Estimated by a model fitted to DFT

With ML-estimated r²SCAN+rVV10, we obtain for a film of Ti(10$\bar{1}$0) (P6$_{3}$/mmc) on Hf$_{2}$Te(001) (C2/m) a work of interfacial separation of 2.5 J/m2.
With ML-estimated r²SCAN+rVV10, we obtain for a film of BaTiO$_{3}$(100) (P4mm) on KMgH$_{3}$(100) (Pm$\bar{3}$m) a work of interfacial separation of 1 J/m2.
With ML-estimated r²SCAN+rVV10, we obtain for a film of NbN(10$\bar{1}$0) (P$\bar{6}$m2) on Xe(110) (Fm$\bar{3}$m) (remark: this method failed a lab check: work of separation) a work of interfacial separation of 0.2 J/m2.
Calculations on Na(110) on MgWO4(−111) (wolframite structure) with ML-estimated r²SCAN+rVV10 (remark: this method failed a lab check: a work of adhesion's change between two substrates) yield a work of separation (WoS) of 0.8 J/m2.
With ML-estimated r²SCAN+rVV10, we obtain for the interface between Mo(110) and VC(001) (rock salt structure) (remark: this method has passed no lab check, and failed one on pairs that react) a work of separation (WoS) of 4.1 J/m2.
With ML-estimated r²SCAN+rVV10, we obtain for cubic aluminum phosphide (110) grown on rhombohedral lithium cobalt oxide (10-14) a work of interfacial separation of 1.2 J/m2.
Calculations on a film of LaRh(010) (Cmcm) on Cu(110) (Fm$\bar{3}$m) with ML-estimated r²SCAN+rVV10 yield a work of interfacial separation of 2.3 J/m2.
Calculations on the interface between W(110) and InTaO$_{4}$($\bar{1}$11) (wolframite structure) with ML-estimated r²SCAN+rVV10 (remark: this method failed a lab check: a work of adhesion's change between two substrates) yield a work of separation (WoS) of 2.1 J/m2.
With ML-estimated r²SCAN+rVV10, we obtain for the interface between Zn(0001) and IrO$_{2}$(101) (rutile structure) (remark: this method has passed no lab check, and failed one on pairs that react) a work of separation (WoS) of 2.2 J/m2.
With ML-estimated r²SCAN+rVV10, we obtain for the interface between Au(001) and Si$_{2}$N$_{2}$O(010) (sinoite structure) (remark: this method failed its lab check) a work of separation (WoS) of 1.3 J/m2.
With ML-estimated r²SCAN+rVV10, we obtain for I4/mcm Mo5Si3(101) on P42/mnm MoO2(101) a work of interfacial separation of 3.3 J/m2.
With ML-estimated r²SCAN+rVV10, we obtain for a film of Na$_{2}$PtO$_{2}$(001) (Immm) on TlF$_{3}$(010) (Pnma) a work of interfacial separation of 2.2 J/m2.
Calculations on a film of ZrTe(11$\bar{2}$0) (P$\bar{6}$m2) on SiTe$_{2}$(0001) (P$\bar{3}$m1) with ML-estimated r²SCAN+rVV10 yield a work of interfacial separation of 1.5 J/m2.
Calculations on a film of YPt$_{2}$(110) (Fd$\bar{3}$m) on NdRhO$_{3}$(100) (Pnma) with ML-estimated r²SCAN+rVV10 (remark: this method failed a lab check: work of separation) yield a work of interfacial separation of 3.5 J/m2.
Calculations on a film of YbSi$_{2}$(10$\bar{1}$1) (P6/mmm) on Cu$_{2}$SiSe$_{3}$(010) (Cc) with ML-estimated r²SCAN+rVV10 (remark: this method failed a lab check: work of separation) yield a work of interfacial separation of 1.2 J/m2.
With ML-estimated r²SCAN+rVV10, we obtain for P4/mmm CuAu(001) on Pm-3m NbO(100) a work of interfacial separation of 3.8 J/m2.
With ML-estimated r²SCAN+rVV10, we obtain for a film of K$_{3}$Sb(0001) (P6$_{3}$/mmc) on BaAl$_{2}$O$_{4}$(0001) (P6$_{3}$22) a work of interfacial separation of 0.9 J/m2.
With ML-estimated r²SCAN+rVV10, we obtain for a film of LiPb(10$\bar{1}$1) (R$\bar{3}$m) on Cs$_{2}$Se$_{3}$(010) (Cmc2$_{1}$) (remark: this method failed a lab check: work of separation) a work of interfacial separation of 0.7 J/m2.
Calculations on P-3m1 Ti2O(10-10) on C2/c LaNbO4(010) with ML-estimated r²SCAN+rVV10 (remark: this method failed a lab check: work of separation) yield a work of interfacial separation of 2.3 J/m2.
With ML-estimated r²SCAN+rVV10, we obtain for a film of Mg(0001) (P6$_{3}$/mmc) on AlInN$_{2}$(010) (Pmc2$_{1}$) [wurtzite (10-10)] (remark: this method failed a lab check: work of separation) a work of interfacial separation of 2.2 J/m2.
With ML-estimated r²SCAN+rVV10, we obtain for Im-3m W(110) on R-3m RbTmO2(10-14) (remark: this method failed a lab check: work of separation) a work of interfacial separation of 1.3 J/m2.
With ML-estimated r²SCAN+rVV10, we obtain for a film of CdSe(0001)A (P6$_{3}$mc) on TlInTe$_{2}$(100) (I4/mcm) a work of interfacial separation of 0.5 J/m2.
With ML-estimated r²SCAN+rVV10, we obtain for a film of Ni$_{3}$Sn$_{4}$(20$\bar{1}$) (C2/m) on RbHoS$_{2}$(0001) (R$\bar{3}$m) (remark: this method failed a lab check: work of separation) a work of interfacial separation of 0.4 J/m2.
Calculations on a film of NiB(010) (Cmcm) on YPd$_{3}$(111) (Pm$\bar{3}$m) with ML-estimated r²SCAN+rVV10 yield a work of interfacial separation of 2.9 J/m2.